Machine-learning estimates, not calculations

ML-HSE06 run on bulk 2H-MoS2, one Mg atom in place of a host Mo atom immediately neighbouring an extra Cl atom between lattice sites (remark: shallow levels aren't counted) finished: transition level above valence band (-1/-2) = 0.92 eV
surrogate HSE06 run on polar orthorhombic HfO2, Ca occupying one Hf site as a nearest neighbour of substitutional Cu on the Hf site (remark: shallow levels aren't counted) finished: transition level above valence band (-3/-4) = 2.37 eV
estimated HSE06 run on MgO (space group Fm-3m), Hf substituting for Mg adjacent to substitutional Ga on the O site (remark: shallow levels aren't counted) finished: +2/+1 ionization level above the VBM = 2.56 eV
estimated HSE06 run on 4H-SiC, vacancy of C next to interstitial F (remark: shallow levels aren't counted) finished: transition level for +2/+1 relative to the VBM = 0.5 eV
ML-HSE06 run on diamond, Sn occupying one C site as a nearest neighbour of an extra Ni atom between lattice sites (remark: shallow levels aren't counted) finished: ε(0/-1) above the valence band maximum = 4.18 eV
estimated HSE06 run on Si-I, interstitial Be next to interstitial K (remark: shallow levels aren't counted) finished: +3/+1 ionization level above the VBM = 0.03 eV
ML-estimated HSE06 run on alpha-quartz SiO2 (space group P3221), substitutional N on the O site next to the V_Si defect (remark: shallow levels aren't counted) finished: ε(0/-1) referenced to the valence band edge = 3.77 eV
surrogate HSE06 run on β-Ga2O3 (space group C2/m), nearest-neighbor pair of Se in place of one O atom and an In_Ga substitution (remark: shallow levels aren't counted) finished: location of ε(+2/0) above the valence band edge = 1.43 eV